Estimates for ideal, clean interfaces

formula & functional & remark & result \\
\hline
cubic RuAl(100) grown on hexagonal PtSn(10$\bar{1}$1) & surrogate r2SCAN+rVV10 & - & work of separation (WoS) 4.5 J m-2 \\
PbF$_{2}$(111) (fluorite structure)/Ti(0001) interface & surrogate r2SCAN+rVV10 & this method failed a lab check: a work of adhesion's change between two substrates & interfacial cleavage energy 2.2 J m-2 \\
trigonal TiSe$_{2}$(0001) grown on tetragonal CuAlSe$_{2}$(101) & surrogate r2SCAN+rVV10 & this method failed a lab check: work of separation & work of separation (WoS) 0.3 J m-2 \\
Fm-3m NdTe(100) on P-3m1 La2O2S(01-11) & surrogate r2SCAN+rVV10 & this method failed a lab check: work of separation & work of separation (WoS) 0.7 J m-2 \\
face-centered cubic Pt(110) grown on tetragonal WSi$_{2}$(001) & surrogate r2SCAN+rVV10 & - & work of separation (WoS) 5 J m-2 \\
I4/mcm CuAl2(211) on Fm-3m ErSb(100) & surrogate r2SCAN+rVV10 & - & work of separation (WoS) 1.4 J m-2 \\
LaInO$_{3}$(010) (orthorhombic perovskite structure)/Sb(0001) interface & surrogate r2SCAN+rVV10 & this method failed a lab check: a work of adhesion's change between two substrates & interfacial cleavage energy 1.2 J m-2 \\
tetragonal NbPd$_{3}$(001) grown on cubic PbS(100) & surrogate r2SCAN+rVV10 & this method failed a lab check: work of separation & work of separation (WoS) 2 J m-2 \\
Pm-3n Nb3Au(100) on P4/mmm TiAl(110) & surrogate r2SCAN+rVV10 & - & work of separation (WoS) 3.5 J m-2 \\
R-3m MgAl2Se4(0001) on Fm-3m CaS(100) & surrogate r2SCAN+rVV10 & - & work of separation (WoS) 0.2 J m-2 \\
trigonal CaCd$_{2}$As$_{2}$(0001) grown on hexagonal GaN(11$\bar{2}$0) & surrogate r2SCAN+rVV10 & - & work of separation (WoS) 1.1 J m-2 \\
tetragonal YB$_{4}$(100) grown on trigonal CaZn$_{2}$As$_{2}$(0001) & surrogate r2SCAN+rVV10 & this method failed a lab check: work of separation & work of separation (WoS) 1.8 J m-2 \\